Machine-learning estimates, not calculations

ML-predicted HSE06 run on polar orthorhombic HfO2 in No. 29, hafnium-site silver paired with hafnium-site phosphorus (AgHf–PHf) finished: binding energy for Ag_Hf^{3-} + P_Hf^{-} → (Ag_Hf-P_Hf)^{4-} (positive = bound) = 0.2 eV
ML-predicted HSE06 run on beta-Si3N4 in No. 176, silicon-site carbon paired with silicon-site carbon (CSi–CSi) finished: binding energy for C_Si^{0} + C_Si^{0} → (C_Si-C_Si)^{0} (positive = bound) = 0.48 eV
ML-HSE06 run on monoclinic hafnium zirconium oxide HfZrO4 in No. 7, zirconium-site arsenic paired with hafnium-site strontium (AsZr–SrHf), modeled as an ordered alloy finished: binding energy for neutral pair from neutral constituents (positive = bound) = 3.24 eV
surrogate HSE06 run on beta-Ga2O3 in C2/m, Al on Ga's site next to Fe on Ga's site finished: binding energy for Al_Ga^{0} + Fe_Ga^{-} → (Al_Ga-Fe_Ga)^{-} (positive = bound) = 0.01 eV
surrogate HSE06 run on diamond cubic Si in No. 227, substitutional indium paired with a manganese interstitial defect (In_Si–Mn_i) finished: binding energy for neutral pair from neutral constituents (positive = bound) = 1.54 eV
ML-predicted HSE06 run on h-BN in P63/mmc, B on N's site next to Ti on B's site finished: binding energy for Fermi level in the middle of the gap (positive = bound) = 1.63 eV
estimated HSE06 run on rutile SnO2, tin-site phosphorus paired with tin-site scandium (PSn–ScSn) finished: binding energy for Fermi level in the middle of the gap (positive = bound) = 0.73 eV
ML-HSE06 run on alpha-quartz SiO2 in P3221, Se on O's site next to interstitial H finished: binding energy for Se_O^{+} + H_i^{+} → (Se_O-H_i)^{2+} (positive = bound) = -0.92 eV
estimated HSE06 run on zinc-blende SiGe, chromium interstitial defect paired with an oxygen interstitial defect (Cr_i–O_i), modeled as an ordered alloy finished: binding energy for Cr_i^{2+} + O_i^{0} → (Cr_i-O_i)^{2+} (positive = bound) = 0.53 eV
ML-estimated HSE06 run on rhombohedral LaAlO3, potassium interstitial defect paired with a lithium interstitial defect (K_i–Li_i) finished: binding energy for K_i^{+} + Li_i^{+} → (K_i-Li_i)^{2+} (positive = bound) = -0.02 eV
ML-estimated HSE06 run on sinoite (Si2N2O), oxygen-site fluorine paired with a chlorine interstitial defect (F_O–Cl_i) finished: binding energy for neutral pair from neutral constituents (positive = bound) = 4.6 eV
estimated HSE06 run on wurtzite GaN in No. 186, gallium vacancy paired with an oxygen interstitial defect (V_Ga–O_i) finished: binding energy for V_Ga^{-} + O_i^{0} → (V_Ga-O_i)^{-} (positive = bound) = 2.2 eV